Estimates for ideal, clean interfaces

compound  theory  remark  W_sep [J m⁻²]
Ni3Si (110) on a tetragonal MoO2 (100) substrate  ML-r2SCAN+rVV10  -  2.12
NiAl (110) on a VB (111) substrate  ML-r2SCAN+rVV10  -  3.63
P21/m Ir4Si5(100) on Fm-3m Rb2TeCl6(111)  ML-r2SCAN+rVV10  this method failed a lab check: work of separation  0.48
Ti5Si3 (10-10) on a triclinic HfZrO4 (001) [baddeleyite (001)] substrate  ML-r2SCAN+rVV10  this method failed a lab check: work of separation  2.62
P63/m Ti3Se4(10-10) on Pca21 ZrO2(110)  ML-r2SCAN+rVV10  this method failed a lab check: work of separation  1.87
C2/m Ta2Te3(20-1) on Pnma PdSi(101)  ML-r2SCAN+rVV10  -  0.83
SnTe (110) on a CaF2 (110) substrate  ML-r2SCAN+rVV10  -  0.33
Sb2S3 (101) on a CaS (100) substrate  ML-r2SCAN+rVV10  -  0.42